Predictions of a model fitted to DFT for real and hypothetical materials

ML-r2SCAN+U+rVV10 predicts that Bi₃SbO₆ [P2₁/c, No. 14] has a predicted smallest direct gap of 2.47 eV.
ML-HSE06 predicts that MoWCl₄O₄ [P2₁/m, No. 11] has a predicted smallest direct gap of 2.57 eV.
ML-r2SCAN+U+rVV10 gives CoO₃N₂H₄ [Amm2, No. 38] a predicted smallest direct gap of 2.69 eV.
ML-HSE06 gives Na₂Np₂SnPbO₁₀ [C2/c, No. 15] a predicted smallest direct gap of 2.78 eV.
ML-r²SCAN gives RbNa₂Sc(PO₄)₂ [P-3m1, No. 164] a predicted smallest direct gap of 4.97 eV.
ML-GW (G0W0@r2SCAN) gives CsNaSe [Pnma, No. 62] a predicted smallest direct gap of 3.99 eV.
ML-HSE06 predicts that V₈Se₁₃S₁₈ [P-3, No. 147] has a predicted smallest direct gap of 1.40 eV.
ML-GW (G0W0@r2SCAN) gives RbClO₃ [R3c, No. 161] a predicted smallest direct gap of 8.72 eV.
ML-r2SCAN+rVV10 gives Cd3TeSe2 [Cmc21] a predicted smallest direct gap of 1.07 eV.
ML-r²SCAN predicts that Na₂MnSiS₄ [Pna2₁, No. 33] has a predicted smallest direct gap of 2.90 eV.
ML-r²SCAN gives SrNiZnV₂O₈ [Iba2, No. 45] a predicted smallest direct gap of 2.54 eV.
ML-r2SCAN+rVV10 predicts that AgKTl2Cl8 [I-4] has a predicted smallest direct gap of 1.47 eV.
ML-HSE06 gives Li₃Y(VO₄)₂ [P2₁, No. 4] a predicted smallest direct gap of 5.22 eV.
ML-r²SCAN gives ZnIn2SnSb4 [I-42m] a predicted smallest direct gap of 0.15 eV.
ML-HSE06 gives FeIn₂GaO₆ [R3, No. 146] a predicted smallest direct gap of 3.69 eV.
ML-r2SCAN+rVV10 predicts that Cs₂PbPdBr₆ [Fm-3m, No. 225] has a predicted smallest direct gap of 0.78 eV.
ML-HSE06 predicts that SrGa₂GeS₆ [P1, No. 1] has a predicted smallest direct gap of 3.80 eV.
ML-r²SCAN predicts that BaMg2Se2 [I4/mmm] has a predicted smallest direct gap of 0.72 eV.
ML-HSE06 gives Sb(SeO₃)F [P2₁/m, No. 11] a predicted smallest direct gap of 4.89 eV.
ML-r2SCAN+rVV10 gives Tl4SnSe4 [P21/c] a predicted smallest direct gap of 1.49 eV.
ML-HSE06 predicts that CsNaMg₂As₂ [P4mm, No. 99] has a predicted smallest direct gap of 1.63 eV.
ML-r²SCAN gives Gd₄TlBi₂NO₁₀ [P-1, No. 2] a predicted smallest direct gap of 1.73 eV.
ML-HSEsol gives AlInNHSe2 [R-3m] a predicted smallest direct gap of 1.81 eV.
ML-r²SCAN gives SbO2Br [C2/c] a predicted smallest direct gap of 1.82 eV.
ML-HSE06 gives CaPtF₆ [C2/m, No. 12] a predicted smallest direct gap of 4.86 eV.
ML-HSE06 predicts that Ho₂Al₄GaN₇ [R-3m, No. 166] (remark: 4f levels left out) has a predicted smallest direct gap of 2.92 eV.
ML-HSE06 gives Rb₂Zn₁₆NiSnS₁₉ [P-1, No. 2] a predicted smallest direct gap of 2.12 eV.
ML-r2SCAN+U predicts that Cr2Mn3O10 [Cm] has a predicted smallest direct gap of 0.52 eV.
ML-r2SCAN+U gives MgAlBO4 [Pnma] a predicted smallest direct gap of 6.91 eV.
ML-r2SCAN+rVV10 gives C₅H₄CuN₃O [Pnma, No. 62] a predicted smallest direct gap of 1.18 eV.
ML-r2SCAN+U gives BiCrPO6 [P42nm] a predicted smallest direct gap of 0.80 eV.
ML-r2SCAN+U gives MnNi3Sn3O10 [Fmm2] a predicted smallest direct gap of 0.84 eV.